Within ML-r2SCAN, SrIr3(01-18) surface (space group R-3m, rhombohedral) is found to have a work function of 3.61 eV. Li28LaBi3Te2Se6 (space group C2/m, monoclinic) was studied in ML-r2SCAN+rVV10, where its electron effective mass equals 0.45 m_e. Within ML-HSE06 on a learned potential's paths, Sr vacancy hopping in Sr5TaN5 (space group Pbcm, orthorhombic) (ion charge: 2, path: the easiest) is found to have a migration barrier of 0.98 eV. Within ML-r2SCAN+rVV10, Sb(0001) in contact with Ti-terminated TiB2(0001) (aluminium diboride structure) (remark: this method failed a lab check) is found to have a work of separation of 2.25 J/m². the In0.3125Ga0.6875As0.75Sb0.25/AlSb heterojunction, pseudomorphic on InP(001) was studied in ML-HSE06 with spin–orbit coupling (remark: this method failed a lab check), where its hole barrier from the first layer into the second equals -0.15 eV. Within ML-r2SCAN+rVV10, Pnma Cr3C2(101) on I4/mcm Cr5B3(112) (remark: this method failed a lab check) is found to have a work of separation of 5.84 J/m². Within ML-r2SCANh, Gd4Y2W3S12O6 (space group P31c, trigonal) is found to have a static dielectric constant of 11.9. Within ML-r2SCAN, the FeIr/a-ZrO2 interface, with 2 interfacial O atoms per nm² (remark: a learned potential made the glass; this method failed a lab check) is found to have an effective work function of 4.76 eV. double-layer GeSbSe was studied in ML-r2SCAN+rVV10 (remark: this method failed a lab check), where its work of separation equals 0.292 J/m². ordered Mg5.5Zn0.5NO10H7F4 (space group P1, triclinic) was studied in ML-r2SCAN+rVV10, where its shear modulus equals 21.6 GPa. KSnTe2S(2-21) surface (space group P-1, triclinic) was studied in ML-r2SCAN+rVV10, where its ionization potential equals 5.03 eV. zinc gallate(111) surface (space group Fd-3m, cubic) was studied in ML-r2SCAN, where its ionization potential equals 4.95 eV. a-GaTeSe (atomic ratio Ga:Te:Se = 28:17:55) was studied in an ML model of a learned potential, where its density equals 4.76 g/cm³. ordered K0.5Na0.5P3(1-20) surface (space group P1, triclinic) was studied in ML-r2SCAN, where its ionization potential equals 4.06 eV. Within ML-r2SCAN, Sn dissolved in Co at 450 K is found to have a free energy of segregation to grain boundaries of -0.65 eV. Within ML-PBEsol with spin–orbit coupling, BMg2 (space group P-6m2) is found to have a resistivity at 300 K of 8.6 μΩ cm.